Surrogate-model predictions

Pm-3m Fe4N (111) on Fm-3m CaF2 (110) | surrogate r²SCAN+rVV10 (remark: this method failed a lab check: work of separation) | interfacial work of separation: 0.84 J/m2
P6_3/mmc LiNbO2 (0001) on Cmce LaOS (110) | surrogate r²SCAN+rVV10 | interfacial work of separation: 1.26 J/m2
Cmcm NiB (110) on Pm-3n V3Sn (100) | surrogate r²SCAN+rVV10 | interfacial work of separation: 4.26 J/m2
C2/c Pd5B2 (100) on Pnma YScO3 (110) | surrogate r²SCAN+rVV10 (remark: this method failed a lab check: work of separation) | interfacial work of separation: 1.49 J/m2
R-3 Pd20Te7 (01-12) on Pm-3m LaMg (100) | surrogate r²SCAN+rVV10 | interfacial work of separation: 3.35 J/m2
P6_3/mmc Ti2AlN (10-10) on I4_1/amd HfSiO4 (110) | surrogate r²SCAN+rVV10 (remark: this method failed a lab check: work of separation) | interfacial work of separation: 1.06 J/m2
I4/mcm Zr2Si (101) on Cmcm Hf3AlN (001) | surrogate r²SCAN+rVV10 | interfacial work of separation: 2.94 J/m2
P6_3/mmc Pt2Si3 (0001) on P6_3mc AlN (10-10) | surrogate r²SCAN+rVV10 (remark: this method failed a lab check: work of separation) | interfacial work of separation: 2.21 J/m2
Fm-3m PtIn2 (110) on C2/m Sc2Si2O7 (010) | surrogate r²SCAN+rVV10 (remark: this method failed a lab check: work of separation) | interfacial work of separation: 0.92 J/m2
Pm-3m BaMoO3(111) on P-6m2 NbN(10-10) | surrogate r²SCAN+rVV10 | interfacial work of separation: 2.97 J/m2
interface between Ag (001) and ReB2 (11−20) | surrogate r²SCAN+rVV10 (remark: this method has passed no lab check, and failed one on pairs that react) | interfacial work of separation: 2.76 J/m2
Fd-3m SrPd2 (111) on C2/m In2Ge2O7 (110) | surrogate r²SCAN+rVV10 (remark: this method failed a lab check: work of separation) | interfacial work of separation: 1.69 J/m2
Fm-3m Pt (100) on Fm-3m Co2MnAl (100) | surrogate r²SCAN+rVV10 | interfacial work of separation: 6.01 J/m2
interface between Al3Sc (111) and V-terminated V2AlC (0001) | surrogate r²SCAN+rVV10 (remark: this method has passed no lab check, and failed one on pairs that react) | interfacial work of separation: 3.92 J/m2
P-3m1 Zr5Te6 (10-11) on C2/m Ta2Te3 (20-1) | surrogate r²SCAN+rVV10 | interfacial work of separation: 0.36 J/m2
R-3m PtCoO2 (0001) on I4_1/amd Sn (100) | surrogate r²SCAN+rVV10 | interfacial work of separation: 4.18 J/m2
F-43m NbFeSb(100) on P4/nmm BiOF(001) | surrogate r²SCAN+rVV10 | interfacial work of separation: 0.94 J/m2
P63/mcm Sc5Ge3(10-10) on Pm-3m CoAl(100) | surrogate r²SCAN+rVV10 | interfacial work of separation: 4.77 J/m2
R-3m Bi4Se3(0001) on Fm-3m HfN(100) | surrogate r²SCAN+rVV10 | interfacial work of separation: 1.44 J/m2
P6_3/m LaBr3 (11-20) on P4/nmm BaHI (001) | surrogate r²SCAN+rVV10 | interfacial work of separation: 0.31 J/m2
Pm-3m YPt3 (100) on I4mm BaSrTi2O6 (110) [perovskite (100)] | surrogate r²SCAN+rVV10 (remark: this method failed a lab check: work of separation) | interfacial work of separation: 2.91 J/m2
Fm-3m VH2 (111) on Fm-3m TiC (100) | surrogate r²SCAN+rVV10 | interfacial work of separation: 2.35 J/m2
R3m GeTe (11-20) on Cc Cu2SiS3 (010) | surrogate r²SCAN+rVV10 | interfacial work of separation: 0.37 J/m2
interface between Pb (111) and 4H-structured SiC (10−10) | surrogate r²SCAN+rVV10 (remark: this method failed its lab check) | interfacial work of separation: 1.85 J/m2